ML-DFT-r2SCAN gives Zn₇Ir in Fm-3m, cubic an elastic stiffness constant C44 of 70.2 GPa.
ML-DFT-r2SCAN gives La₂MgS₂ in I4/mmm, tetragonal an elastic stiffness constant C44 of 22.3 GPa.
ML-r2SCAN+rVV10 predicts that CaMn2N in P-3m1 has an elastic stiffness constant C44 of 48.6 GPa.
ML-r2SCAN+rVV10 predicts that Ca₃Y₃HfZrSb₈ in P-31m, trigonal has an elastic stiffness constant C44 of 44.6 GPa.
ML-DFT-r2SCAN predicts that GaPt₃Al₂ in P6/mmm, hexagonal has an elastic stiffness constant C44 of 60.5 GPa.
ML-DFT-r2SCAN gives sibirskite (CaBO₂(OH)) an elastic stiffness constant C44 of 35.6 GPa.
ML-DFT-r2SCAN predicts that NbIn3Pt3O4 in Pm-3m has an elastic stiffness constant C44 of 33.0 GPa.
ML-DFT-r2SCAN gives Sc₅CuPt₄ in P4/mmm, tetragonal an elastic stiffness constant C44 of 53.4 GPa.
ML-DFT-r2SCAN gives Ni₂RhPdGe₂ in P-3m1, trigonal an elastic stiffness constant C44 of 46.8 GPa.
ML-DFT-r2SCAN gives Hf₂Zr₂CoCI₄ in P-3m1, trigonal an elastic stiffness constant C44 of 12.8 GPa.
ML-DFT-r2SCAN predicts that Nb₂Ir₂GaTe in I-42d, tetragonal has an elastic stiffness constant C44 of 70.2 GPa.
ML-DFT-r2SCAN predicts that TiIrSn in P-62m, hexagonal has an elastic stiffness constant C44 of 67.9 GPa.
ML-r2SCAN+rVV10 and HSE06 predicts that K6ZnTe4 in P63mc has an elastic stiffness constant C44 of 10.3 GPa.
ML-DFT-r2SCAN gives LaPd₃P₂ in C2/m, monoclinic an elastic stiffness constant C44 of 55.3 GPa.
ML-DFT-r2SCAN gives Mg₂Ga₁₂Cu₁₅Ni₂ in P4/mmm, tetragonal an elastic stiffness constant C44 of 55.0 GPa.
ML-DFT-r2SCAN gives Ca₂Pd₄NiSn in C2/m, monoclinic an elastic stiffness constant C44 of 35.9 GPa.
ML-DFT-r2SCAN predicts that Li4Be3(PO4)3Br in P-43n has an elastic stiffness constant C44 of 53.7 GPa.
ML-DFT-r2SCAN gives Ta2W4Mo in R-3m an elastic stiffness constant C44 of 130.7 GPa.
ML-DFT-r2SCAN predicts that Li5NBr2 in R-3m has an elastic stiffness constant C44 of 20.4 GPa.
ML-r2SCAN+rVV10 gives Rb₃Ag₃Sb₂ in R-3m, rhombohedral an elastic stiffness constant C44 of 9.6 GPa.
ML-DFT-r2SCAN predicts that YCoGeAsPd6 in Pm has an elastic stiffness constant C44 of 48.2 GPa.
ML-r2SCAN+rVV10 predicts that TeAs₂S₆ in C2, monoclinic has an elastic stiffness constant C44 of 11.6 GPa.
ML-DFT-r2SCAN gives Rh₄CuGe₂ in R-3m, rhombohedral an elastic stiffness constant C44 of 78.5 GPa.
ML-DFT-r2SCAN predicts that La₅AlN₆ in C2/m, monoclinic has an elastic stiffness constant C44 of 58.3 GPa.
ML-r2SCAN+rVV10 and r2SCAN predicts that ordered RhSBr₀.₅Cl₀.₅ in Cm, monoclinic has an elastic stiffness constant C44 of 31.6 GPa.
ML-DFT-r2SCAN predicts that Mn₂Ga₂Ge in P-3m1, trigonal has an elastic stiffness constant C44 of 46.8 GPa.
ML-DFT-r2SCAN gives Ti₂Pd₉Ag in P4/mmm, tetragonal an elastic stiffness constant C44 of 93.5 GPa.
ML-r2SCAN+U gives Sr2CoV2O8 in Cmce an elastic stiffness constant C44 of 40.0 GPa.
ML-DFT-r2SCAN gives Ir5Al2P in I4/mcm an elastic stiffness constant C44 of 108.9 GPa.
ML-DFT-r2SCAN predicts that Sc4CoCu2Al in R-3m has an elastic stiffness constant C44 of 42.7 GPa.
ML-DFT-r2SCAN gives CaRh₂GaSi in P1, triclinic an elastic stiffness constant C44 of 49.1 GPa.
ML-DFT-r2SCAN gives Ba9Cr18Ge3S2O4 in P4/mmm an elastic stiffness constant C44 of 26.8 GPa.